| Formula | Space group | Theory | Estimated bandgap energy [eV] |
|---|---|---|---|
| Cs2MnAs2O7 | Pnma | ML-HSE06 | 4.09 |